ML estimates for materials that may not exist:

| formula | symmetry | case | method | remark | result |
|---|---|---|---|---|---|
| amorphous Sb5As10Si4S61Se20 | - | - | ML-r²SCAN+D3 | a learned potential made the glass | formation energy -0.05 eV per atom |
| Ti<sub>2</sub>SiN<sub>4</sub> | Pnma | Mg<sub>Si</sub> defect, Δμ at the growth limit of lowest defect ΔH<sub>f</sub> | ML-r²SCAN with HSE06 band edges | further charges may be stable | midgap formation energy 2.79 eV |
| cubic LiCl(100) grown on cubic SrF<sub>2</sub>(110) | - | - | ML-r²SCAN+rVV10 with HSE06 band edges | - | valence band step from SrF<sub>2</sub> to LiCl 2.34 eV |
| monolayer SnSe2 on Mg(10-10) | - | - | ML-r²SCAN+rVV10 with HSE06 band edges | this method failed a lab check | Schottky barrier Φ<sub>n</sub> 0.04 eV |
| scandium(III) selenide (Sc<sub>2</sub>Se<sub>3</sub>) | Fddd | Li<sub>i</sub> defect | an ML model of the study of a defect (r²SCAN, against HSE06's band edges) | further charges may be stable | energy of formation of the defect with the Fermi energy at the gap centre, in the growth limit that favours it -0.73 eV |
| (GeO<sub>2</sub>)<sub>0.944</sub>(SiO<sub>2</sub>)<sub>0.041</sub>(La<sub>2</sub>O<sub>3</sub>)<sub>0.015</sub> glass | - | - | ML-r²SCAN+rVV10 | a learned potential made the glass | Young's modulus of elasticity 45.7 GPa |
| Sb<sub>9</sub>H<sub>6</sub>N<sub>3</sub>Se<sub>7</sub>Tb | P-1 | - | ML-hybrid DFT (HSE06) | 4f levels left out | estimated VBM–CBM gap 1.23 eV |
| RaNaSrNb5O15 | P1 | - | ML-DFT (r2SCAN) | - | E<sub>form</sub> -3.01 eV per atom |
| TiCrSn<sub>2</sub> | P4/mmm | - | ML-DFT (r2SCAN) | - | estimated VBM–CBM gap 0.00 eV |
| Sc<sub>10</sub>Ge<sub>3</sub>Sb<sub>3</sub> | P-62m | - | ML-DFT (r2SCAN) | - | estimated VBM–CBM gap 0.00 eV |
| CaInGa<sub>2</sub> | Cmcm | - | ML-DFT (r2SCAN) | - | plasma energy ħω_p 4.96 eV |
| Si<sub>0.71</sub>B<sub>0.13</sub>Mg<sub>0.11</sub>Al<sub>0.05</sub>O<sub>0.72</sub>N<sub>0.72</sub> glass | - | - | ML-r²SCAN+rVV10 | a learned potential made the glass | formation energy -1.91 eV per atom |
| In0.4375Ga0.5625As0.25Sb0.75/In0.0625Al0.4375Ga0.5Sb on GaSb(110) | - | - | ML-HSE06 + SOC | this method failed a lab check | valence band step from In<sub>0.0625</sub>Al<sub>0.4375</sub>Ga<sub>0.5</sub>Sb to In<sub>0.4375</sub>Ga<sub>0.5625</sub>As<sub>0.25</sub>Sb<sub>0.75</sub> 0.11 eV |
| (SiO<sub>2</sub>)<sub>0.57</sub>(TiO<sub>2</sub>)<sub>0.43</sub> glass | - | - | an ML model of a learned potential | - | mass per unit volume 2.80 g/cc |
| In<sub>0.3125</sub>Al<sub>0.6875</sub>As<sub>0.6875</sub>Sb<sub>0.3125</sub>/In<sub>0.5</sub>Al<sub>0.5</sub>As<sub>0.9375</sub>P<sub>0.0625</sub> heterostructure (substrate: In<sub>0.9375</sub>Ga<sub>0.0625</sub>As(110)) | - | - | ML-HSE06 + SOC | this method failed a lab check | conduction band step from In<sub>0.3125</sub>Al<sub>0.6875</sub>As<sub>0.6875</sub>Sb<sub>0.3125</sub> to In<sub>0.5</sub>Al<sub>0.5</sub>As<sub>0.9375</sub>P<sub>0.0625</sub> -0.38 eV |
| ordered Rb<sub>0.5</sub>Li<sub>0.5</sub>O | Pnma | - | ML-r²SCAN and HSE06 | - | ε<sub>∞</sub> 2.48 |